Machine-learning estimates, not calculations

* P4/mmm CuAu(101)/I4/mcm Pt3Ge(101): estimated r²SCAN+rVV10 work of separation 2.8 J/m²
* P4/nmm TaMoN(001)/Fd-3m Si(110): estimated r²SCAN+rVV10 (remark: this method failed a lab check: work of separation) work of separation 1.6 J/m²